Surrogate-model predictions

{"compound": "rutile GeO2", "system": "Ca on Ge moving with a neighbouring V_Ge, q = -6", "method": "surrogate HSE06", "migration barrier [eV]": 2.5}
{"compound": "β-Si3N4", "system": "1NN complex of P occupying one Si site with Si at an interstitial site", "method": "ML-predicted HSE06", "energy lowering upon pairing, P_Si(-1) + Si_i(-2) → P_Si–Si_i(-3) [eV]": 2.72}
{"compound": "α-Al2O3", "system": "Li on Al's site next to interstitial O", "method": "ML-HSE06", "pair binding energy at total charge -2 [eV]": 0.63}
{"compound": "wurtzite GaN", "system": "F_N-Si_N complex", "method": "surrogate HSE06", "remark": "shallow levels aren't counted", "transition level for +3/+2 relative to the VBM [eV]": 0.35}
{"compound": "polar orthorhombic HfO2", "system": "In_Hf substitutional defect adjacent to the F interstitial", "method": "ML-predicted HSE06", "binding energy (positive if they attract) (In_Hf(-1) + F_i(+1) → In_Hf–F_i(0)) [eV]": 0.94}
{"compound": "carbon", "space_group": "Fd-3m", "system": "defect pair of interstitial vanadium and Ge on a lattice site", "method": "surrogate HSE06", "E_bind (energy cost of separating the pair) for (Ge(C)–vanadium(i)) (q = +1) formed from Ge(C) (q = 0) + vanadium(i) (q = +1) [eV]": 0.55}
{"compound": "ceria (CeO2)", "space_group": "Fm-3m", "system": "complex of an arsenic atom occupying an oxygen site and a Ga_Ce substitution", "method": "estimated HSE06", "remark": "shallow levels aren't counted", "+6/+4 ionization level above the VBM [eV]": 0.91}
{"compound": "4H-SiC", "system": "Se on Si's site next to a vacancy of C", "method": "ML-HSE06", "remark": "shallow levels aren't counted", "thermodynamic -1/-2 level above the valence band [eV]": 3.05}